Estimated by a model fitted to DFT

formula  symmetry  system  functional  result
SiC  -  interstitially diffusing Ru, q = +1, 3C  surrogate r2SCAN  migration energy 2.1 eV
germanium  -  diffusing Ti interstitials carrying total charge 0  ML-estimated r2SCAN  diffusion barrier 1.22 eV
ZnO  P63mc  Nb_Zn bound to a nearest-neighbour Zn vacancy [+1], wurtzite  ML-predicted r2SCAN  migration energy 1.8 eV
GeO2  P42/mnm  diffusing P interstitials, q = -1, rutile  surrogate r2SCAN  energy barrier for diffusion (excluding formation) 1.43 eV
Si  -  interstitial Cd atom carrying total charge +2, diamond-cubic  estimated r2SCAN  hopping barrier for long-range diffusion 0.67 eV
zinc-blende ZnSe  -  As_Se + V_Se complex, q = -1  ML-r2SCAN  energy barrier for diffusion (excluding formation) 2.31 eV
HfSiO4  I41/amd  migration of interstitial sulfur, zircon-type, charge 0  ML-HSE06  migration barrier 0.53 eV
litharge-type SnO  -  Pt interstitial [0]  ML-predicted HSE06  migration barrier 0.86 eV
CdTe  F-43m  interstitial phosphorus diffusion, zinc-blende, charge +3  ML-r2SCAN  rate-limiting migration barrier 0.96 eV
HfO2  Pca21  Ru interstitial [+2], polar orthorhombic  ML-predicted r2SCAN  diffusion barrier 3.15 eV
BeO  -  interstitial Bi atom [-1], wurtzite  ML-predicted r2SCAN  migration energy 1.51 eV
diamond  -  Ba_C-V_C pair, q = +2  estimated r2SCAN  energy barrier for diffusion (excluding formation) 8.7 eV
ZnS  F-43m  Te on the S site paired with a S vacancy carrying total charge 0, zinc-blende  ML-r2SCAN  migration energy 2.6 eV
CaF2  -  Re_i(+1), fluorite-type  ML-r2SCAN  diffusion barrier 1.91 eV
ZrSiO4  I41/amd  C migration by the interstitial mechanism, zircon-type, charge 0  ML-predicted r2SCAN  migration barrier 1.86 eV
NiSi  -  Ge on the Si site paired with a Si vacancy, orthorhombic  surrogate r2SCAN  activation energy for migration 1.61 eV
YF3  -  Ga interstitial, q = -1, orthorhombic  surrogate HSE06  long-range migration barrier 0.75 eV
Y2O3  Ia-3  interstitial Pd diffusion, bixbyite, charge +1  surrogate HSE06  rate-limiting migration barrier 0.81 eV
ZrO2  P42/nmc  Zn migration by the interstitial mechanism, tetragonal, charge +2  ML-predicted r2SCAN  activation energy for migration 1.75 eV
TiC  -  Ga_Ti bound to a nearest-neighbour Ti vacancy, rock-salt  ML-estimated r2SCAN  kinetic barrier to long-range diffusion 5.13 eV
Sc2O3  Ia-3  Ag in interstitial configuration, q = +2, bixbyite  ML-HSE06  migration barrier 1.5 eV
MgO  Fm-3m  -1 state of the interstitial Cl atom, rock-salt  ML-estimated r2SCAN  activation energy for migration 1.46 eV
YOF  -  mobile interstitial N with charge -1, rhombohedral  ML-estimated r2SCAN  kinetic barrier to long-range diffusion 1.54 eV
zinc-blende GaAs  -  0 state of C substituting As and migrating via a As vacancy  ML-r2SCAN  activation energy for migration 2.62 eV